Compound	Symmetry	Method	Minimum unscreened plasma frequency [eV]
In3Ce3Li7K7O4	No. 10	ML-DFT-r2SCAN	0.27
Cu2Sc2Y	No. 139	ML-DFT-r2SCAN	2.91
Ag2PtMg3Sc3	No. 189	ML-DFT-r2SCAN	3.12
Ag2PdMg8	No. 12	ML-DFT-r2SCAN	5.80
Y2Sc2C	P-3m1	ML-DFT-r2SCAN	0.77
Ce3PdIn11	P4/mmm	ML-DFT-r2SCAN	2.42
Ni2Fe6Cr3Li2Se27	No. 6	ML-DFT-r2SCAN	0.52
CuSc7S5	No. 63	ML-DFT-r2SCAN	2.19
In2Mn3Ge3	No. 2	ML-DFT-r2SCAN	2.04
PbZr2Se	No. 194	ML-DFT-r2SCAN	2.17
Al3YPt4Ba2	No. 115	ML-DFT-r2SCAN	2.19
ScNbCoAs5Ru	No. 12	ML-DFT-r2SCAN	1.88
TiZr4HfSi4	No. 83	ML-DFT-r2SCAN	2.21
Cs4AgAs2	R-3m	ML-DFT-r2SCAN	0.82
Ba2SrLaSb2	P4/nmm	ML-DFT-r2SCAN	0.66
Zn2Pt9Mo	No. 123	ML-DFT-r2SCAN	2.69